Calculated results with some random noise added

{"compound": "baddeleyite-type hafnia", "system": "Ca_Hf-Si_Hf", "method": "approximate HSE06 hybrid DFT", "remark": "the host may rearrange around Ca_Hf–Si_Hf(+1); a lower state of Ca_Hf–Si_Hf(+1) may be missing; the host may rearrange around Ca_Hf–Si_Hf(0)", "trap level Et − Ev (+/0) [eV]": 0.24}